# Output of a DFT surrogate for real and hypothetical materials

We ran ML-r2SCAN on Pr₄BiAs₂P (P6̄m2, no. 187) and found that its product of bulk resistivity and mean free path (ρ0λ) along the optimal axis is 84 ×10⁻¹⁶ Ω m².

We ran ML-r2SCAN on Nb₇Zn₇Ga₁₇Fe₇ (P31m, no. 157) and found that its product of bulk resistivity and mean free path (ρ0λ) along the optimal axis is 30.5 ×10⁻¹⁶ Ω m².

We ran ML-r2SCAN on SrMg₃Cu₃ (P6₃/m, no. 176) and found that its product of bulk resistivity and mean free path (ρ0λ) along the optimal axis is 11.7 ×10⁻¹⁶ Ω m².

When HfIn₂Ga (P6₃/mmc, no. 194) is calculated with ML-r2SCAN, the product of bulk resistivity and mean free path (ρ0λ) along the optimal axis is 13.9 ×10⁻¹⁶ Ω m².

We ran ML-r2SCAN on Zr4AuAlN2 (P-6m2) and found that its product of bulk resistivity and mean free path (ρ0λ) along the optimal axis is 16.1 ×10⁻¹⁶ Ω m².

When Ti₃Pa₃Sb₂ (R32, no. 155) is calculated with ML-r2SCAN, the product of bulk resistivity and mean free path (ρ0λ) along the optimal axis is 19.0 ×10⁻¹⁶ Ω m².

We ran ML-r2SCAN on Fe₃Ni (Imma, no. 74) and found that its product of bulk resistivity and mean free path (ρ0λ) along the optimal axis is 7.4 ×10⁻¹⁶ Ω m².

When CrPd₄Au₂ (P1, no. 1) is calculated with ML-r2SCAN, the product of bulk resistivity and mean free path (ρ0λ) along the optimal axis is 14.4 ×10⁻¹⁶ Ω m².

We ran ML-r2SCAN on Sc₂NbSiN (P4/mmm, no. 123) and found that its product of bulk resistivity and mean free path (ρ0λ) along the optimal axis is 16.4 ×10⁻¹⁶ Ω m².

When YRu₂Al₉ (P6/mmm, no. 191) is calculated with ML-r2SCAN, the product of bulk resistivity and mean free path (ρ0λ) along the optimal axis is 19.6 ×10⁻¹⁶ Ω m².

When Ca6Ag5Si (Cmmm) is calculated with ML-r2SCAN, the product of bulk resistivity and mean free path (ρ0λ) along the optimal axis is 17.2 ×10⁻¹⁶ Ω m².

When Ir₅Sn (I4/mmm, no. 139) is calculated with ML-r2SCAN, the product of bulk resistivity and mean free path (ρ0λ) along the optimal axis is 8.5 ×10⁻¹⁶ Ω m².

We ran ML-r2SCAN on ScNi5Mo6 (Immm) and found that its product of bulk resistivity and mean free path (ρ0λ) along the optimal axis is 7.8 ×10⁻¹⁶ Ω m².

We ran ML-r2SCAN on Ti₂₁In₈Sb₃₂Pd₃ (Amm2, no. 38) and found that its product of bulk resistivity and mean free path (ρ0λ) along the optimal axis is 23.4 ×10⁻¹⁶ Ω m².

We ran ML-r2SCAN on Sr₄Ca₃Pd₂ (C2/m, no. 12) and found that its product of bulk resistivity and mean free path (ρ0λ) along the optimal axis is 30.7 ×10⁻¹⁶ Ω m².

We ran ML-r2SCAN on CuCrSeBr₂ (P4/mmm, no. 123) and found that its product of bulk resistivity and mean free path (ρ0λ) along the optimal axis is 61.8 ×10⁻¹⁶ Ω m².

When ZrGa₂Al (P3̄m1, no. 164) is calculated with ML-r2SCAN, the product of bulk resistivity and mean free path (ρ0λ) along the optimal axis is 12.0 ×10⁻¹⁶ Ω m².

We ran ML-r2SCAN on CaPdAuSi₂ (I4̄m2, no. 119) and found that its product of bulk resistivity and mean free path (ρ0λ) along the optimal axis is 10.7 ×10⁻¹⁶ Ω m².

We ran ML-r2SCAN on Sc₁₆Ti₂Ir₆W₃ (R3̄m, no. 166) and found that its product of bulk resistivity and mean free path (ρ0λ) along the optimal axis is 27.0 ×10⁻¹⁶ Ω m².

We ran ML-r2SCAN on Y₃Co₂ (R3̄c, no. 167) and found that its product of bulk resistivity and mean free path (ρ0λ) along the optimal axis is 36.8 ×10⁻¹⁶ Ω m².

When Sr₃Sc₅Pd₃Au₂ (C2/m, no. 12) is calculated with ML-r2SCAN, the product of bulk resistivity and mean free path (ρ0λ) along the optimal axis is 20.4 ×10⁻¹⁶ Ω m².

We ran ML-r2SCAN on Mn₄ZnSeC₂ (P6̄m2, no. 187) and found that its product of bulk resistivity and mean free path (ρ0λ) along the optimal axis is 36.5 ×10⁻¹⁶ Ω m².

We ran ML-r2SCAN on SrCa₂Rh₃O₈ (R3m, no. 160) and found that its product of bulk resistivity and mean free path (ρ0λ) along the optimal axis is 208 ×10⁻¹⁶ Ω m².

When Sr₈In₂Ga (Immm, no. 71) is calculated with ML-r2SCAN, the product of bulk resistivity and mean free path (ρ0λ) along the optimal axis is 60.1 ×10⁻¹⁶ Ω m².

We ran ML-r2SCAN on La6MgZn (I4/mmm) and found that its product of bulk resistivity and mean free path (ρ0λ) along the optimal axis is 18.9 ×10⁻¹⁶ Ω m².

We ran ML-r2SCAN on V₃Mo₆Cr₂ (Amm2, no. 38) and found that its product of bulk resistivity and mean free path (ρ0λ) along the optimal axis is 9.0 ×10⁻¹⁶ Ω m².

We ran ML-r2SCAN on Ba2InSn (R-3) and found that its product of bulk resistivity and mean free path (ρ0λ) along the optimal axis is 49.0 ×10⁻¹⁶ Ω m².

We ran ML-r2SCAN on ScNbSi (P4/nmm, no. 129) and found that its product of bulk resistivity and mean free path (ρ0λ) along the optimal axis is 14.3 ×10⁻¹⁶ Ω m².

We ran ML-r2SCAN on Mg₅Fe₂Ag (Pbam, no. 55) and found that its product of bulk resistivity and mean free path (ρ0λ) along the optimal axis is 18.7 ×10⁻¹⁶ Ω m².

When Tb2UV2CrSe9 (I-4m2) is calculated with ML-r2SCAN, the product of bulk resistivity and mean free path (ρ0λ) along the optimal axis is 116 ×10⁻¹⁶ Ω m².

When Mg₈Au₃Bi₂ (Cmmm, no. 65) is calculated with ML-r2SCAN, the product of bulk resistivity and mean free path (ρ0λ) along the optimal axis is 23.9 ×10⁻¹⁶ Ω m².

We ran ML-r2SCAN on Sr₂PtSn₂ (Immm, no. 71) and found that its product of bulk resistivity and mean free path (ρ0λ) along the optimal axis is 15.1 ×10⁻¹⁶ Ω m².